Surrogate-model predictions

{"compound": "Td-TaIrTe4(001) on top of orthorhombic CaAg(001)", "method": "ML-predicted r²SCAN+rVV10", "work of separation [J/m²]": 1}
{"compound": "P63/mmc MoTe2(0001) on R-3m B6As(0001)", "method": "ML-predicted r²SCAN+rVV10", "work of separation [J/m²]": 0.9}
{"compound": "orthorhombic YGe3(010) on top of orthorhombic GaO2H(100)", "method": "ML-predicted r²SCAN+rVV10", "remark": "this method failed a lab check: work of separation", "work of separation [J/m²]": 1.2}
{"compound": "rhombohedral nickel carbide (10-14) on top of body-centered tetragonal indium(001)", "method": "ML-predicted r²SCAN+rVV10", "work of separation [J/m²]": 3.1}
{"compound": "trigonal barium antimonate (10-12) on top of rhombohedral calcium cyanamide (01-12)", "method": "ML-predicted r²SCAN+rVV10", "work of separation [J/m²]": 1}
{"compound": "Pmmn TaNi3(010) on Cmcm NiB(010)", "method": "ML-predicted r²SCAN+rVV10", "work of separation [J/m²]": 4}
{"compound": "orthorhombic zirconium digermanide (010) on top of tetragonal Zr3Si(100)", "method": "ML-predicted r²SCAN+rVV10", "work of separation [J/m²]": 3.7}
{"compound": "Immm V3B4(110) on P4/mmm BaNb4O6(001)", "method": "ML-predicted r²SCAN+rVV10", "work of separation [J/m²]": 2.8}
{"compound": "face-centered cubic silver(100) on top of cubic yttrium phosphide (100)", "method": "ML-predicted r²SCAN+rVV10", "work of separation [J/m²]": 1.4}
{"compound": "rock-salt terbium arsenide (100) on top of D8m pentavanadium trisilicide (100)", "method": "ML-predicted r²SCAN+rVV10", "work of separation [J/m²]": 2.6}
{"compound": "tetragonal barium calcium tungstate (001) on top of silicon carbide (100) (F-43m)", "method": "ML-predicted r²SCAN+rVV10", "work of separation [J/m²]": 3.3}
{"compound": "orthorhombic zirconium monosilicide (001) on top of γ-Sr2GeSe4(010)", "method": "ML-predicted r²SCAN+rVV10", "remark": "this method failed a lab check: work of separation", "work of separation [J/m²]": 0.9}
{"compound": "cubic gallium arsenide (100) on top of cubic magnesium aluminate (100)", "method": "ML-predicted r²SCAN+rVV10", "work of separation [J/m²]": 2.2}
{"compound": "bcc chromium(111) on top of monoclinic Bi2Se3O10(100)", "method": "ML-predicted r²SCAN+rVV10", "remark": "this method failed a lab check: work of separation", "work of separation [J/m²]": 4.3}
{"compound": "hexagonal scandium monotelluride (10-13) on top of AlB2-type ThNi2(0001)", "method": "ML-predicted r²SCAN+rVV10", "work of separation [J/m²]": 2.9}
{"compound": "Fd-3m HfW2(111) on P3121 IrGe4(0001)", "method": "ML-predicted r²SCAN+rVV10", "work of separation [J/m²]": 4.6}
{"compound": "R-3m PdCoO2(0001) on Pm-3m YbIn(100)", "method": "ML-predicted r²SCAN+rVV10", "work of separation [J/m²]": 4.9}
{"compound": "Im-3m W(100) on I-42m Zr3GeO8(001)", "method": "ML-predicted r²SCAN+rVV10", "remark": "this method failed a lab check: work of separation", "work of separation [J/m²]": 3.1}
{"compound": "orthorhombic zirconium digermanide (010) on top of CsCl-type NdZn(100)", "method": "ML-predicted r²SCAN+rVV10", "work of separation [J/m²]": 3.3}
{"compound": "face-centered cubic nickel(100) on top of cubic zirconia(110)", "method": "ML-predicted r²SCAN+rVV10", "remark": "this method failed a lab check: work of separation", "work of separation [J/m²]": 1.9}
{"compound": "Fd-3m ZrW2(111) on P63/mmc Hf(0001)", "method": "ML-predicted r²SCAN+rVV10", "work of separation [J/m²]": 6.1}
{"compound": "tetragonal zirconium trialuminide (001) on top of cubic Co2MnSi(110)", "method": "ML-predicted r²SCAN+rVV10", "work of separation [J/m²]": 3.5}
{"compound": "Pm-3m LaSn3(111) on Cmc21 Ag2GeS3(010)", "method": "ML-predicted r²SCAN+rVV10", "remark": "this method failed a lab check: work of separation", "work of separation [J/m²]": 1}
{"compound": "Cu3Au-type PaIr3(110) on top of tetragonal cadmium silicon arsenide (110)", "method": "ML-predicted r²SCAN+rVV10", "remark": "this method failed a lab check: work of separation", "work of separation [J/m²]": 3.5}